Machine-learning estimates, not calculations

Fd$\bar{3}$m HfMo$_2$ (100) deposited on F$\bar{4}$3m AlP (100); ML-predicted r2SCAN+rVV10 (remark: this method failed a lab check: work of separation); work of separation: 4.5 J/m²
Pm$\bar{3}$m CsPbF$_3$ (100) deposited on Fm$\bar{3}$m Na$_2$O (111); ML-predicted r2SCAN+rVV10; work of separation: 0.6 J/m²
Pd (001) deposited on MgTiO$_3$ (0001) (ilmenite structure); ML-predicted r2SCAN+rVV10 (remark: this method failed a lab check: a work of adhesion's change between two substrates); work of separation: 1 J/m²
Fm-3m NaCl(110) on R3c BiAlO3(11-20); ML-predicted r2SCAN+rVV10; work of separation: 1 J/m²
Pm$\bar{3}$m TbZn (110) deposited on P2$_1$/c NdCuS$_2$ (001); ML-predicted r2SCAN+rVV10 (remark: this method failed a lab check: work of separation); work of separation: 1.7 J/m²
P63/mcm Sc5Si3(10-10) on Pnma TiB(001); ML-predicted r2SCAN+rVV10; work of separation: 3.4 J/m²
Im-3m Li(100) on Fm-3m YN(100); ML-predicted r2SCAN+rVV10 (remark: this method failed a lab check: work of separation); work of separation: 1.3 J/m²
Fm$\bar{3}$m LaH$_2$ (111) deposited on C2/m NbAs$_2$ (20$\bar{1}$); ML-predicted r2SCAN+rVV10; work of separation: 2.2 J/m²
Pnma Ni$_3$B (001) deposited on I4/mmm In (110); ML-predicted r2SCAN+rVV10; work of separation: 2.8 J/m²
Pm$\bar{3}$m YbPd (111) deposited on R$\bar{3}$c Al$_2$O$_3$ (0001); ML-predicted r2SCAN+rVV10 (remark: this method failed a lab check: work of separation); work of separation: 2.5 J/m²
P4$_2$/mnm TaO$_2$ (110) deposited on Cmc2$_1$ Ag$_5$SbS$_4$ (110); ML-predicted r2SCAN+rVV10 (remark: this method failed a lab check: work of separation); work of separation: 1 J/m²
P6$_3$/mmc Cd (10$\bar{1}$0) deposited on Pm$\bar{3}$m CsPbBr$_3$ (110); ML-predicted r2SCAN+rVV10 (remark: this method failed a lab check: work of separation); work of separation: 0.3 J/m²
Pnma Sr$_2$Ge (100) deposited on I$\bar{4}$2d CuBS$_2$ (101); ML-predicted r2SCAN+rVV10; work of separation: 1.8 J/m²
C222$_1$ Y$_3$TaO$_7$ (100) deposited on R$\bar{3}$c LaAlO$_3$ (11$\bar{2}$0); ML-predicted r2SCAN+rVV10; work of separation: 1.5 J/m²
P4/mmm NbRu (111) deposited on P6$_3$/mmc LaSeF (10$\bar{1}$4); ML-predicted r2SCAN+rVV10 (remark: this method failed a lab check: work of separation); work of separation: 1.9 J/m²
P6$_3$/mcm Zr$_5$Al$_3$C (10$\bar{1}$0) deposited on R$\bar{3}$m RbLuO$_2$ (0001); ML-predicted r2SCAN+rVV10 (remark: this method failed a lab check: work of separation); work of separation: 0.4 J/m²